Output of a DFT surrogate for known or invented materials.

* HfS3 (space group Cmcm, orthorhombic), chlorine substitutional on sulfur: ML-HSE06 (remark: further charges may be stable) transition level above valence band (+1/0) 1.67 eV
* orthorhombic AgInSe2, indium monovacancy: ML-r2SCAN with HSE06 band edges (remark: further charges may be stable) transition level above valence band (+1/0) 0.28 eV
* InN (space group F-43m, cubic), interstitial hydrogen atom: ML-HSE06 (remark: further charges may be stable) transition level above valence band (+1/0) 0.48 eV
* Li4GeO4 (space group Cmcm), F on O's site: ML-r2SCAN with HSE06 band edges (remark: further charges may be stable) transition level above valence band (+1/0) 4.31 eV
* MgSeO4 (space group Cmcm, orthorhombic), chlorine substitutional on oxygen: ML-HSE06 (remark: further charges may be stable) transition level above valence band (+1/0) 2.79 eV
* Cd3BeSe4 (space group I-42m, tetragonal), interstitial selenium: ML-r2SCAN+rVV10 with HSE06 band edges (remark: further charges may be stable) transition level above valence band (+1/0) 0.40 eV
* Sr3TiO5 (space group P4/ncc, tetragonal), titanium monovacancy: ML-r2SCAN with HSE06 band edges (remark: further charges may be stable) transition level above valence band (+1/0) 1.04 eV
* Al5CdAs3S9 (space group P4_2/m, tetragonal), bromine substitutional on sulfur: ML-DD-RSH-CAM (remark: further charges may be stable) transition level above valence band (+1/0) 2.17 eV
* AgScW2O8 (space group P2/c), O vacancy: ML-r2SCAN with HSE06 band edges (remark: further charges may be stable) transition level above valence band (+1/0) 2.47 eV
* Tm5Lu3O12 (space group R-3), O vacancy: ML-HSE06 (remark: further charges may be stable; 4f levels left out) transition level above valence band (+1/0) 3.91 eV
* alpha-Zr2N2S, sulfur-on-nitrogen antisite defect: ML-r2SCAN with HSE06 band edges (remark: further charges may be stable) transition level above valence band (+1/0) 1.46 eV
* Ca2HfTiSi2O10 (space group P-1, triclinic), lithium substitutional on calcium: ML-r2SCAN with HSE06 band edges (remark: further charges may be stable) transition level above valence band (+1/0) 0.86 eV
* Bi4V2O11 (space group P-1, triclinic), tungsten substitutional on vanadium: ML-HSE06 (remark: further charges may be stable) transition level above valence band (+1/0) 2.63 eV
* Cd2ZnTe2S (space group Cmc2_1, orthorhombic), lithium substitutional on zinc: ML-HSE06 (remark: further charges may be stable) transition level above valence band (+1/0) 0.01 eV
* CaCd2N2 (space group P-1), interstitial Cd: ML-r2SCAN with HSE06 band edges (remark: further charges may be stable) transition level above valence band (+1/0) 0.86 eV
* CaZn2(PO4)2 (space group P2_1/c, monoclinic), molybdenum substitutional on phosphorus: ML-r2SCAN with HSE06 band edges (remark: further charges may be stable) transition level above valence band (+1/0) 4.00 eV
* Cs3Ba2NpO6 (space group P2_1/c, monoclinic), neptunium-on-cesium antisite defect: ML-HSE06 (remark: further charges may be stable) transition level above valence band (+1/0) 2.47 eV
* CdZnTe2 (space group Pmn2_1, orthorhombic), interstitial cadmium: ML-HSE06 (remark: further charges may be stable) transition level above valence band (+1/0) 1.19 eV
* Sr3TiGa3S11 (space group P21), Si on Ti's site: ML-r2SCAN+rVV10 with HSE06 band edges (remark: further charges may be stable) transition level above valence band (+1/0) 0.31 eV
* BAs (space group F-43m, cubic), selenium substitutional on arsenic: ML-DD-RSH-CAM (remark: further charges may be stable) transition level above valence band (+1/0) 1.77 eV
* RbNdS2 (space group R-3m, rhombohedral), sulfur monovacancy: ML-HSE06 (remark: further charges may be stable; 4f levels left out) transition level above valence band (+1/0) 2.94 eV
* BaTe2 (space group I4/mcm, tetragonal), chlorine substitutional on tellurium: ML-HSE06 (remark: further charges may be stable) transition level above valence band (+1/0) 0.08 eV
* Na4AlNH4 (space group Cmc2_1, orthorhombic), nitrogen-on-sodium antisite defect: ML-HSE06 (remark: further charges may be stable) transition level above valence band (+1/0) 1.41 eV
* KLaGe (space group Pnma, orthorhombic), barium substitutional on potassium: ML-r2SCAN with HSE06 band edges (remark: further charges may be stable) transition level above valence band (+1/0) 0.73 eV
* TiTe2 (space group I-42d, tetragonal), niobium substitutional on titanium: ML-r2SCAN with HSE06 band edges (remark: further charges may be stable) transition level above valence band (+1/0) 0.45 eV
* Be4Te3Se (space group P-4m2), Al on Be's site: ML-HSE06 (remark: further charges may be stable) transition level above valence band (+1/0) 2.43 eV
* Cu2CdSiTe2Se2 (space group Fmm2, orthorhombic), fluorine substitutional on selenium: ML-DD-RSH-CAM (remark: further charges may be stable) transition level above valence band (+1/0) 1.46 eV
* Sr2VO3N (space group Pnma, orthorhombic), oxygen monovacancy: ML-HSE06 (remark: further charges may be stable) transition level above valence band (+1/0) 2.56 eV
* Sr2ZrTe4 (space group P2_1/m, monoclinic), tellurium monovacancy: ML-HSE06 (remark: further charges may be stable) transition level above valence band (+1/0) 1.50 eV
* SrCuScSe2S (space group Cmcm), Al on Sc's site: ML-HSE06 (remark: further charges may be stable) transition level above valence band (+1/0) 0.01 eV
* NbOsAs (space group F-43m, cubic), arsenic monovacancy: ML-HSE06 (remark: further charges may be stable) transition level above valence band (+1/0) 0.62 eV